Surrogate-model predictions for known or invented materials:

When Cmcm BaPd(010) on Fm-3m NaI(100) is calculated with ML-r2SCAN+rVV10 with HSE06 band edges (remark: this method failed a lab check), the Schottky barrier height for electrons is 0.62 eV.
When TaNi2(001)/SnSb2Te4(0001) is calculated with ML-r2SCAN+rVV10 with HSE06 band edges (remark: this method failed a lab check), the Schottky barrier height for electrons is -0.08 eV.